Fd-3m La2Hf2O7(110) on I4/mmm Sr3Ti2O7(001) was studied in ML-r2SCAN+rVV10 with HSE06 band edges, where its valence band offset of La₂Hf₂O₇ with respect to Sr₃Ti₂O₇ equals -0.9 eV. Within ML-r2SCAN+rVV10 with HSE06 band edges, Cmc21 Gd3GaO6(110) on F-43m CdTe(110) (remark: 4f levels left out) is found to have a valence band offset of Gd₃GaO₆ with respect to CdTe of -1.6 eV. P4/nmm Ba2OTe(001) on Fd-3m C(100) was studied in ML-r2SCAN+rVV10 with HSE06 band edges, where its valence band offset of Ba₂OTe with respect to C equals 0.5 eV. the Ba₂ZrO₄ (001)/ZnGeAs₂ (100) heterointerface was studied in ML-r2SCAN+rVV10 with HSE06 band edges, where its valence band offset of Ba₂ZrO₄ with respect to ZnGeAs₂ equals -2.9 eV. the Na₃OCl (100)/ZnP₂ (001) heterointerface was studied in ML-r2SCAN+rVV10 with HSE06 band edges, where its valence band offset of Na₃OCl with respect to ZnP₂ equals -1.5 eV. the GaP (110)/Cs₂O (0001) heterointerface was studied in ML-r2SCAN+rVV10 with HSE06 band edges, where its valence band offset of GaP with respect to Cs₂O equals -1.0 eV. the Gd₃NbO₇ (111)/YSF (0001) heterointerface was studied in ML-r2SCAN+rVV10 with HSE06 band edges (remark: 4f levels left out), where its valence band offset of Gd₃NbO₇ with respect to YSF equals -0.9 eV. Within ML-r2SCAN+rVV10 with HSE06 band edges, the LiCl (100)/Bi₂SiO₅ (100) heterointerface, fit 2 is found to have a valence band offset of LiCl with respect to Bi₂SiO₅ of -0.1 eV. the IrAs₃ (100)/cubic CuI (110) heterointerface, fit 2 was studied in ML-r2SCAN+rVV10 with HSE06 band edges, where its valence band offset of IrAs₃ with respect to CuI equals 1.1 eV. Within ML-r2SCAN+rVV10 with HSE06 band edges, the tetragonal BaTiO₃ (100)/FeSe₂ (010) heterointerface is found to have a valence band offset of BaTiO₃ with respect to FeSe₂ of -1.2 eV. Within ML-r2SCAN+rVV10 with HSE06 band edges, the ZrS₂ (0001)/Ag₃AsS₄ (010) heterointerface is found to have a valence band offset of ZrS₂ with respect to Ag₃AsS₄ of -0.7 eV. the InSe (0001) (P6̄m2)/Si₂N₂O (110) heterointerface was studied in ML-r2SCAN+rVV10 with HSE06 band edges, where its valence band offset of InSe with respect to Si₂N₂O equals 1.1 eV. the Ca₃BiN (110)/SrTe (100) heterointerface, fit 2 was studied in ML-r2SCAN+rVV10 with HSE06 band edges, where its valence band offset of Ca₃BiN with respect to SrTe equals 2.3 eV. Within ML-r2SCAN+rVV10 with HSE06 band edges, the MoSe₂ (0001)/CuBS₂ (101) heterointerface is found to have a valence band offset of MoSe₂ with respect to CuBS₂ of -0.1 eV. the Cu₂ZnSiTe₄ (110)/Ge (110) heterointerface was studied in ML-r2SCAN+rVV10 with HSE06 band edges, where its valence band offset of Cu₂ZnSiTe₄ with respect to Ge equals -0.5 eV. the Sr₂B₂O₅ (001)/Ga₂AsP (100) [zincblende (110)] heterointerface was studied in ML-r2SCAN+rVV10 with HSE06 band edges, where its valence band offset of Sr₂B₂O₅ with respect to Ga₂AsP equals -3.5 eV.